Estimates, from a fitted model

For each compound: ML-estimated enthalpy of formation [eV/atom]; ML-estimated Debye temperature Θ_D [kelvin]
CoF2H2O, -1.7 420
LuBr3, -2.1 140
Sn2H6O3Cl4 (P-1), -1.1 220
Ni2Ge, -0.31 340
Al3Sc0.37Y0.63, -0.48 500
HfAl0.49Zn2.51, -0.35 320
Na3LaN2, -0.50 360
TcF4, -2.3 290
BaAl2F8, -4.0 390
Cs2KLuBr6 (Fm-3m, cubic), -2.2 130
YbOH, -2.2 340
HoCd2 (Imma), -0.38 210
MoC, -0.19 760
Pd10Sb7, -0.51 200
MgLi6SeO7, -2.1 640
FeAs2S4, -0.31 250